A neutral Al vacancy in Al4Sn2SeS (I-42d) (Al-rich) was studied in ML-r2SCAN+rVV10, where its defect formation enthalpy ΔHf equals 1.35 eV.
A neutral missing oxygen atom in TiGaAs₂O₈ (No. 5) (under oxygen-rich conditions) was studied in ML-r2SCAN+U, where its defect formation enthalpy ΔHf equals 1.98 eV.
A neutral missing sulfur atom in Ti₅S₈ (titanium sulfide) (No. 12) (under sulfur-rich conditions) was studied in ML-r²SCAN, where its defect formation enthalpy ΔHf equals 3.26 eV.
Within ML-r²SCAN, a neutral O vacancy in Mg3Ge2B6O16 (P-1) (O-rich) is found to have a defect formation enthalpy ΔHf of 4.73 eV.